# Learned estimates of DFT results for known or invented materials (not simulated directly)

| crystal | method | remark | formation energy E_f [eV atom⁻¹] |
|---|---|---|---|
| amorphous Ti49Ta29Al22 oxide | ML-r2SCAN+rVV10 | a learned potential made the glass | -3.19 |
| amorphous Si41Y26Hf18Zr15 oxide | ML-r2SCAN+rVV10 | a learned potential made the glass | -3.44 |
| amorphous Sb20Se64S16 | ML-r2SCAN+rVV10 | a learned potential made the glass | -0.02 |
| a-Sn0.42Ge0.35Al0.23Ox | ML-r2SCAN+rVV10 | a learned potential made the glass | -2.00 |
| amorphous magnesium calcium strontium boron oxynitride (Mg0.5Ca0.19Sr0.16B0.15O0.679N0.264) | ML-r2SCAN+rVV10 | a learned potential made the glass | -2.32 |
| a-Al0.64Zr0.21Hf0.09La0.06Ox | ML-r2SCAN+rVV10 | a learned potential made the glass | -3.41 |
| glassy HfAlZrOxNy (Hf:Al:Zr = 71:20:9, O:N = 60:40) | ML-r2SCAN+rVV10 | a learned potential made the glass | -2.79 |
| amorphous Ge15In5Te80 | ML-r2SCAN+rVV10 | a learned potential made the glass | 0.04 |
| amorphous Hf40Nb32Si28 oxide | ML-r2SCAN+rVV10 | a learned potential made the glass | -3.20 |
| Co0.72Zr0.16B0.12 metallic glass | ML-r2SCAN | a learned potential made the glass | -0.06 |
| a-Nb0.33La0.3Ti0.25Ta0.12Ox | ML-r2SCAN+rVV10 | a learned potential made the glass | -3.31 |
| a-Si0.41Ge0.39Li0.2Ox | ML-r2SCAN+rVV10 | a learned potential made the glass | -2.37 |
| W0.46Fe0.3P0.14Ni0.1 metallic glass | ML-r2SCAN | a learned potential made the glass | 0.14 |
| amorphous Co74B17Ga9 | ML-r2SCAN | a learned potential made the glass | 0.03 |
| a-Zr0.4Hf0.38Nb0.22Ox | ML-r2SCAN+rVV10 | a learned potential made the glass | -3.49 |
| a-Ga0.5Zn0.29Al0.21Ox | ML-r2SCAN+rVV10 | a learned potential made the glass | -2.16 |
| a-Se0.73Ag0.27 | ML-r2SCAN+rVV10 | a learned potential made the glass | 0.04 |
| a-Si0.7In0.21Zr0.09Ox | ML-r2SCAN+rVV10 | a learned potential made the glass | -2.76 |
| amorphous silicon aluminum oxynitride (Si0.59Al0.41O1.305N0.326) | ML-r2SCAN+rVV10 | a learned potential made the glass | -2.61 |
| amorphous Y41Mg27Hf23La9 oxynitride with 34% N | ML-r2SCAN+rVV10 | a learned potential made the glass | -2.82 |
| a-Zr0.82Mg0.18Ox | ML-r2SCAN+rVV10 | a learned potential made the glass | -3.57 |
| amorphous hafnium yttrium aluminum oxynitride (Hf0.46Y0.32Al0.22O0.692N0.692) | ML-r2SCAN+rVV10 | a learned potential made the glass | -2.63 |
| amorphous Cu56Bi34Ge10 oxide | ML-r2SCAN+rVV10 | a learned potential made the glass | -1.24 |
| Al0.54Mo0.42Ti0.04 metallic glass | ML-r2SCAN | a learned potential made the glass | -0.04 |
| a-Ta0.89Ca0.11Ox | ML-r2SCAN+rVV10 | a learned potential made the glass | -3.07 |
| Fe0.75P0.21Co0.04 metallic glass | ML-r2SCAN | a learned potential made the glass | -0.12 |
| a-Ba0.82Si0.18Ox | ML-r2SCAN+rVV10 | a learned potential made the glass | -3.03 |
| Fe0.61Si0.3B0.09 metallic glass | ML-r2SCAN | a learned potential made the glass | -0.07 |
| amorphous Ta75Te25 oxynitride with 35% N | ML-r2SCAN+rVV10 | a learned potential made the glass | -2.09 |
| a-Zr0.59Si0.41 | ML-r2SCAN | a learned potential made the glass | -0.63 |
| amorphous Zr68Ti19Bi13 oxide | ML-r2SCAN+rVV10 | a learned potential made the glass | -3.36 |
| a-SiCNH (atomic ratio Si:C:N:H = 24:48:11:17, mass density 1.895 g cm⁻³) | ML-r2SCAN+rVV10 | a learned potential made the glass | 0.14 |